formula  symmetry  method  cohesive energy including spin-orbit coupling [eV atom⁻¹]
Ta3S4 (tantalum sulfide)  C2/m  ML-r2SCAN  5.99
Ca-Cu-Au compound Ca3CuAu3  R3m  ML-r2SCAN  3.64
Cs-K-Bi compound CsK2Bi  Fm-3m  ML-r2SCAN+rVV10  1.74
Ir-Pd-Mg compound Ir2PdMg4  I4/mmm  ML-r2SCAN  3.81
Ca2TlSbAs  Cm  ML-r2SCAN+rVV10  3.29
Y-In-Ga compound Y4In3Ga4  Immm  ML-r2SCAN  3.71
GaB26As27  C2  ML-r2SCAN  4.58
Al2Sn3Sb2 (aluminum tin antimonide)  Pnnm  ML-r2SCAN+rVV10  3.26